Estimated by a model fitted to DFT

baddeleyite-type hafnium oxide, I replacing O complexed with a Fe interstitial defect by ML-estimated HSE06 => binding energy (positive if they attract) (Fermi level at the host's own trapped hole's level) -3.08 eV